silicon strontium oxynitride glass (Sr/(Si+Sr) = 0.06, N/(N+O) = 0.16) / ML-r2SCAN (remark: a learned potential made the glass) / static dielectric constant: 5.17
Lu0.73B0.18P0.09O1.59 glass / ML-r2SCAN (remark: a learned potential made the glass) / static dielectric constant: 12.4
amorphous Al19As22Te33Se26 / ML-r2SCAN (remark: a learned potential made the glass) / static dielectric constant: 15.6
amorphous Mg74B26 oxynitride with 66% N / ML-r2SCAN (remark: a learned potential made the glass) / static dielectric constant: 9.9
strontium zirconium scandium oxynitride glass (Zr/(Sr+Zr+Sc) = 0.41, Sc/(Sr+Zr+Sc) = 0.05, N/(N+O) = 0.2) / ML-r2SCAN (remark: a learned potential made the glass) / static dielectric constant: 16.9
Zn0.37Sn0.37In0.26O1.5 glass / ML-r2SCAN (remark: a learned potential made the glass) / static dielectric constant: 15.1
In0.58W0.18Zn0.13Sn0.11O1.76 glass / ML-r2SCAN (remark: a learned potential made the glass) / static dielectric constant: 16.4
La0.24Sb0.18Te0.24Se0.34 glass / ML-r2SCAN (remark: a learned potential made the glass) / static dielectric constant: 29.3